AuTaO$_4$ in #160, (11-20) slab, from the bulk band edges by ML-hybrid DFT (HSE06) => ionization potential (IP) 8.50 eV
Ca$_3$GaN$_3$ in #14, (010) slab, from the bulk band edges by ML-DFT (r2SCAN) => ionization potential (IP) 3.37 eV
RbY(TeO3)Cl2 in P-1, (011) surface, from the bulk band edges by ML-DFT (r2SCAN) => ionization potential (IP) 7.10 eV
SnTiO$_3$ in #99, (110) slab, from the bulk band edges by ML-DFT (r2SCAN) => ionization potential (IP) 5.48 eV